To the reader: each result here is what a machine-learned model estimates the named functional would give, not a calculation or measurement. Some random noise has been added.

At the ML-predicted HSE06 level, the total cluster binding energy for the ZnGe3V cluster in silicon (remark: all defects neutral) is about 3.14 eV.
Here the binding energy (separated minus paired, all defects neutral) for interstitial Cl immediately neighbouring interstitial Pt in silicon is given by ML-predicted HSE06 as 0.8 eV.
For the attachment energy (one extra neutral interstitial joining a neutral cluster, positive if bound) of the Sn3V complex in Si with an extra N atom between lattice sites attached, ML-predicted HSE06 yields 3.1 eV.
This section concerns Na substituting for Ge and an extra Al atom between lattice sites side by side in SiGe, whose defect binding energy (pair and separate parts all uncharged, positive means bound) in ML-predicted HSE06 is 4.5 eV.
In the ML-predicted HSE06 description of a complex of one Ru atom in an interstitial position and N at a site normally held by Si at nearest-neighbour separation in SiGe, ordered as zinc blende (the real alloy is random) (remark: all defects neutral), the defect-defect binding energy is 1.00 eV.
Here the binding energy for an interstitial Fe atom directly beside the Ta_Ge substitutional defect in Ge (Fd-3m) (remark: all defects neutral) is given by ML-predicted HSE06 as 2.1 eV.
ML-predicted HSE06 puts the binding energy (cost of moving the two defects far apart, all species neutral) for a defect pair in silicon with an interstitial Co atom next to a single Zr atom replacing Si at 1.7 eV.
Entry for the nearest-neighbour pair of a single Cu interstitial and the Mn interstitial in germanium: ML-predicted HSE06 pair stabilization energy (energy saved by combining two neutral defects into a neutral complex) = 0.79 eV.
At the ML-predicted HSE06 level, the binding energy (separated minus paired, all defects neutral) for one Ag atom in place of a host Ge atom as a nearest neighbour of interstitial S in SiGe (F-43m) is about 1.17 eV.
The table lists the ML-predicted HSE06 pair binding energy (energy of the isolated neutral defects minus that of the neutral pair) for a defect pair in SiGe (F-43m) with Co at a site normally held by Si next to Ga occupying one Ge site as 0.62 eV.
ML-predicted HSE06 pair binding energy for Cu substituting for Si and an extra H atom between lattice sites in adjacent positions in the SiGe, ordered as zinc blende (the real alloy is random) lattice (remark: all defects neutral): 1.32 eV.
In this work, the binding energy (neutral pair relative to its separate neutral parts, positive if bound) for the Sn_Si substitutional defect and vanadium at a site normally held by Ge on neighbouring sites in SiGe, ordered as zinc blende (the real alloy is random) at the ML-predicted HSE06 level is 0.4 eV.
Turning to the vacancy-dopant cluster SIn3V in Ge (remark: all defects neutral), the ML-predicted HSE06 total vacancy-dopant binding energy amounts to about 5.32 eV.
Next is the Ag interstitial and the Nb_Ge substitutional defect on neighbouring sites in Ge (remark: all defects neutral), where ML-predicted HSE06 puts the pairwise binding energy at 2.0 eV.
Q: What is the ML-predicted HSE06 defect-pair binding energy (all species neutral, positive for attraction) for SiGe containing one Be atom in place of a host Ge atom and Ca on the Ge sublattice as nearest neighbours? A: about 1.1 eV.
